Output of a DFT surrogate (not first-principles results).

Crystal & Symmetry & Case & Method & Remark & Result \\
\hline
orthorhombic Hf16ZrTi7Co9Ir21 & Immm, orthorhombic & - & ML-r2SCAN & - & plasma frequency 2.65 eV \\
orthorhombic YInO3 & - & - & ML-HSE06 & - & estimated band gap 4.28 eV \\
rhombohedral Sr6O5Cl2 & R-3m, rhombohedral & - & ML-r2SCAN+rVV10 & - & mean electron effective mass 0.57 electron masses \\
tetragonal Sr3TaNbO7 & I4mm, tetragonal & neutral O vacancy defect, O-rich & ML-r2SCAN & - & formation energy 6.06 eV \\
Al0.25Ga0.75As0.125P0.875/Al0.25Ga0.75As0.875P0.125 on GaAs(001) & - & - & ML-HSE06 + spin-orbit coupling & this method failed a lab check & hole barrier from the first layer into the second -0.21 eV \\
double perovskite Ca2ScSbO6 & - & (001) slab & ML-PBEsol & - & ionization potential 5.17 eV \\
YbIn & Cmcm & - & ML-r2SCAN & - & estimated band gap 0.00 eV \\
a-Co27Ni53Zr20 & - & - & ML-r2SCAN & a learned potential made the glass; the modulus is about 15% above a fully relaxed glass's & Young's modulus 125 GPa \\
β-AlIn0.25Ga0.75O3/β-Al0.75In0.5Ga0.75O3 on β-Al0.75Ga1.25O3(−201) & - & - & an ML model of a dielectric-dependent hybrid + spin-orbit coupling & this method failed a lab check & hole barrier from the first layer into the second -0.37 eV \\
luzonite-type In0.25Ga0.75N & - & N-site S & ML-r2SCAN with HSE06 band edges & further charges may be stable & transition level above valence band (+1/0) 2.13 eV \\
CoPt5 & P-62m & - & ML-r2SCAN & - & resistivity at 300 K 14.8 μΩ cm \\
Be2Fe/3C-SiC(110) contact & - & - & ML-r2SCAN with HSE06 band edges & this method failed a lab check & electron barrier 0.42 eV \\
monoclinic K2Sc2Zn2Cl9F3 & Cc, monoclinic & - & ML-r2SCAN+U+rVV10 & - & hole mass 5.5 m_e \\
LaCe3O4Br4 & Amm2 & (100) surface, from the bulk band edges & ML-HSE06 & - & ionization potential 5.57 eV \\
ML Bi2Se3 contacted by Sb(01-12) & - & - & ML-r2SCAN+rVV10 with HSE06 band edges & this method failed a lab check & electron barrier -0.73 eV \\
rhombohedral MgSn(AlO3)2 & R-3, rhombohedral & - & ML-r2SCAN+U & - & bulk modulus 175 GPa \\
B2Al2Si2O & Imm2 & - & ML-PBEsol & - & shear modulus 91 GPa \\
rhombohedral Sc3Ni6Sb2P4Se3 & R3, rhombohedral & - & ML-r2SCAN & - & plasma frequency 2.33 eV \\
Fe3As6O20 & C2221 & - & ML-r2SCAN+U & - & estimated band gap 1.16 eV \\
InMg & Pm-3m & neutral In vacancy, In-rich & ML-r2SCAN & - & formation energy 0.29 eV \\
rhombohedral Pt3IrS8 & R-3m, rhombohedral & - & ML-r2SCAN+rVV10 & - & estimated band gap 0.00 eV \\
MgV3O8 & Iba2 & - & ML-HSE06 & - & estimated band gap 2.74 eV \\
rhombohedral Li4O & R-3, rhombohedral & (11-26) slab & ML-RPBE & - & adsorption energy of H by RPBE -0.52 eV \\
Ti2FeCu & Fm-3m & (210) surface & ML-PBEsol & - & work function 3.94 eV \\
ScAu on AlGaN2(0001) & - & - & ML-r2SCAN with HSE06 band edges & this method failed a lab check & electron barrier 1.63 eV \\
interface of Al0.1875Ga0.8125As0.4375P0.5625 with ZnTe0.375Se0.625 grown on In0.125Al0.8125Ga0.0625As0.0625P0.9375(001) & - & - & ML-HSE06 + spin-orbit coupling & this method failed a lab check & hole barrier from the first layer into the second -0.18 eV \\
C30H36S4 & P-1 & - & ML-r2SCAN+rVV10 & - & estimated band gap 2.44 eV \\
amorphous 55.6MgO–33.3SiO$_{2}$–11.1Al$_{2}$O$_{3}$ (mol%) & - & - & ML-r2SCAN & a learned potential made the glass & estimated gap with tail states 4.08 eV \\
orthorhombic ZrO2 & Pca21, orthorhombic & Zr-site Zn & an ML model of the study of a defect (r2SCAN, against HSE06's band edges, with one trapped carrier's self-interaction removed) & further charges may be stable & defect's formation energy in mid-gap, under the growth that favours it 0.50 eV \\
cubic Rb2ZrBr6 & Fm-3m, cubic & - & ML-r2SCAN and r2SCAN+rVV10 & - & electronic permittivity 3.38 \\
TaMnTe2 (2L) & - & - & ML-r2SCAN+rVV10 & this method failed a lab check & work of separation 0.355 J/m² \\
melt-quenched amorphous Si0.63Al0.24Ca0.13OxNy (N/(N+O) = 0.59) & - & - & ML-r2SCAN+rVV10 & a learned potential made the glass & Young's modulus 164 GPa \\